Predictions of a model fitted to DFT for materials that may not exist (not first-principles results).

ML-DFT-r2SCAN run on Sr4PtF [Cmcm] finished: elastic constant (C66) = 14 GPa